At the ML-r²SCAN+rVV10 shifted to the HSE06 gap level, LiTlReCl₆ (P3̄1c, #163) shows a birefringence Δn at 589 nm of 0.020. According to ML-r²SCAN+rVV10 shifted to the HSE06 gap, ordered Cs₀.₅Li₀.₅Br (I4̄2d, #122) has a birefringence Δn at 589 nm of 0.006.